Rough figures, taken from calculations and perturbed at random

wurtzite GaN (space group P6₃mc), phosphorus atom occupying a nitrogen lattice site neighboring a lithium atom occupying a gallium lattice site by approximate DFT-HSE06 (remark: Li_Ga–P_N(+4) can rearrange into a lower defect; Li_Ga–P_N(+4) has rearranged away from the named sites; Li_Ga–P_N can rearrange into a lower defect) → binding energy (> 0 is attractive) for EF at the VBM 4.51 eV
baddeleyite-type HfO₂, magnesium atom occupying a hafnium lattice site neighboring a barium atom occupying a hafnium lattice site by approximate DFT-HSE06 → binding energy (> 0 is attractive) for Ba_{Hf}⁻² + Mg_{Hf}⁻² -> (Ba_{Hf}-Mg_{Hf})⁻⁴ -0.03 eV
corundum (Al₂O₃), nitrogen atom occupying an oxygen lattice site neighboring a gallium atom occupying an aluminum lattice site by approximate DFT-HSE06 (remark: Ga_Al–N_O(+4) may not be converged; N_O(+4) may not be converged) → binding energy (> 0 is attractive) for Ga_{Al}⁰ + N_{O}⁺⁴ -> (Ga_{Al}-N_{O})⁺⁴ 0.77 eV
monoclinic Ga₂O₃, iron atom occupying a gallium lattice site neighboring a carbon atom occupying an oxygen lattice site by approximate DFT-HSE06 → binding energy (> 0 is attractive) for C_{O}⁻¹ + Fe_{Ga}⁰ -> (C_{O}-Fe_{Ga})⁻¹ -0.17 eV